Surrogate-model predictions

diamond (C), nearest-neighbour configuration of Cl substituting for C and a vacancy on the C sublattice by ML-HSE06 (remark: shallow levels aren't counted) -> -1/-2 transition level relative to the CBM (downward) 0.06 eV